{"compound": "amorphous Ta56Sc35Al9 oxide", "method": "ML-r2SCAN+rVV10", "remark": "a learned potential made the glass", "ρ [g/cm^3]": 6.5}
{"compound": "PmP2O6Br", "space_group": "P21", "method": "ML-HSE06", "ε_∞": 2.8}
{"compound": "NbAl2", "space_group": "P63/mmc", "method": "ML-r²SCAN", "bulk modulus [GPa]": 145}
{"compound": "NiHfSe2", "space_group": "P3m1", "system": "neutral Se vacancy, Se-rich", "method": "ML-r²SCAN", "defect formation enthalpy ΔH_f [eV]": 3.4}
{"compound": "ZrTiTe4", "space_group": "P2/m", "method": "ML-HSE06", "predicted energy band gap [eV]": 0.0}
{"compound": "C24H16O4", "space_group": "C2", "system": "(100) surface, from the bulk band edges", "method": "ML-r2SCAN+rVV10", "IP [eV]": 5.1}
{"compound": "1L SnSe contacted by CoSi2(111)", "method": "ML-r2SCAN+rVV10 with HSE06 band edges", "remark": "this method failed a lab check", "barrier height Φ_Bn [eV]": 1.0}
{"compound": "Dy3Ga11", "space_group": "Imma", "method": "ML-r²SCAN", "elastic shear modulus [GPa]": 37}